Surrogate-model predictions

Fm-3m Ag(110) on Fd-3m LuRh2(100) by ML-predicted r2SCAN+rVV10 → ideal work of separation (W_sep) 2.81 J/m²
NbAs (001)/HoTl (100) by ML-predicted r2SCAN+rVV10 → ideal work of separation (W_sep) 3.64 J/m²